Crystal & Symmetry & System & Theory & Heat of solution from its element [eV] \\
\hline
aluminum & I4$_1$/amd & isolated Ga impurity & ML-DFT (r2SCAN) & 0.22 \\